orthorhombic Ba1 O3 Sr2 in No. 71, O-site Cl (ClO)
functional: ML-r²SCAN with HSE06 band edges
remark: further charges may be stable
(+/0) defect level above the top of the valence band: 3.97 eV

Sc2O2Te in P63/mmc, O vacancy
functional: ML-DD-RSH-CAM
remark: further charges may be stable
(+/0) defect level above the top of the valence band: 0.80 eV

rhombohedral Ga1 Se1 Si1 in No. 166, Se vacancy (VSe)
functional: ML-HSE06
remark: further charges may be stable
(+/0) defect level above the top of the valence band: 0.07 eV

orthorhombic Cu1 K1 Te1 in No. 62, Cu self-interstitial (Cu_i)
functional: ML-HSE06
remark: further charges may be stable
(+/0) defect level above the top of the valence band: 1.61 eV

orthorhombic Mg1 Sr1 Te2 in No. 62, Te-on-Mg antisite defect (TeMg)
functional: ML-HSE06
remark: further charges may be stable
(+/0) defect level above the top of the valence band: 0.46 eV

orthorhombic N2 Si1 Zn1 in No. 33, N vacancy (VN)
functional: ML-HSE06
remark: further charges may be stable
(+/0) defect level above the top of the valence band: 3.67 eV

triclinic ordered PrIn0.5Ga1.5P2N in No. 2, H interstitial (H_i)
functional: ML-r²SCAN with HSE06 band edges
remark: further charges may be stable; 4f levels left out
(+/0) defect level above the top of the valence band: 1.24 eV

monoclinic Ba3 I2 S4 in No. 15, I-site Te (TeI)
functional: ML-r²SCAN+rVV10 with HSE06 band edges
remark: further charges may be stable
(+/0) defect level above the top of the valence band: 0.75 eV

trigonal Ba1 Pd1 S6 Te1 in No. 149, Pd vacancy (VPd)
functional: ML-HSE06
remark: further charges may be stable
(+/0) defect level above the top of the valence band: 0.69 eV

orthorhombic Ca1 Cu1 Se3 Y1 in No. 63, Y-on-Ca antisite defect (YCa)
functional: ML-r²SCAN+rVV10 with HSE06 band edges
remark: further charges may be stable
(+/0) defect level above the top of the valence band: 1.82 eV

cubic Cl6 Cs2 Er1 Na1 in No. 225, Cl vacancy (VCl)
functional: ML-HSE06
remark: further charges may be stable; 4f levels left out
(+/0) defect level above the top of the valence band: 5.01 eV

orthorhombic Mg3 Mo1 N4 in No. 31, Mg-site Cu (CuMg)
functional: ML-HSE06
remark: further charges may be stable
(+/0) defect level above the top of the valence band: 0.47 eV

orthorhombic Cd2 Hg1 Se1 Te2 in No. 36, H interstitial (H_i)
functional: ML-HSE06
remark: further charges may be stable
(+/0) defect level above the top of the valence band: 1.02 eV

triclinic C4H8Li2O8 in No. 2, O-site F (FO)
functional: ML-r²SCAN+rVV10 with HSE06 band edges
remark: further charges may be stable
(+/0) defect level above the top of the valence band: 3.35 eV

monoclinic Al1 In1 Te3 in No. 9, In-site Sn (SnIn)
functional: ML-r²SCAN+rVV10 with HSE06 band edges
remark: further charges may be stable
(+/0) defect level above the top of the valence band: 0.78 eV

triclinic P10 Si7 Sr1 in No. 1, P-site S (SP)
functional: ML-r²SCAN with HSE06 band edges
remark: further charges may be stable
(+/0) defect level above the top of the valence band: 1.33 eV

orthorhombic O16 Sn7 Zr1 in No. 71, H interstitial (H_i)
functional: ML-r²SCAN with HSE06 band edges
remark: further charges may be stable
(+/0) defect level above the top of the valence band: 3.15 eV

tetragonal ordered MgBe4Te0.5Se4S0.5 in No. 82, Be-on-Te antisite defect (BeTe)
functional: ML-HSE06
remark: further charges may be stable
(+/0) defect level above the top of the valence band: 2.04 eV

tetragonal Al1 Cu1 Ge1 S4 in No. 82, Ge-site Pt (PtGe)
functional: ML-HSE06
remark: further charges may be stable
(+/0) defect level above the top of the valence band: 0.42 eV

fergusonite HoTaO4 in No. 15, O-site Au (AuO)
functional: ML-HSE06
remark: further charges may be stable; 4f levels left out
(+/0) defect level above the top of the valence band: 3.30 eV

CsPd2O3 in R-3m, Pd on O's site
functional: ML-r²SCAN with HSE06 band edges
remark: further charges may be stable
(+/0) defect level above the top of the valence band: 0.58 eV

trigonal Ca1 O6 Te1 Ti1 in No. 149, Ti-site Nb (NbTi)
functional: ML-HSE06
remark: further charges may be stable
(+/0) defect level above the top of the valence band: 3.56 eV

orthorhombic In1 O4 P1 in No. 63, O-site F (FO)
functional: ML-DD-RSH-CAM
remark: further charges may be stable
(+/0) defect level above the top of the valence band: 5.72 eV

hexagonal Mg1 Te1 in No. 194, Te-site I (ITe)
functional: ML-DD-RSH-CAM
remark: further charges may be stable
(+/0) defect level above the top of the valence band: 1.68 eV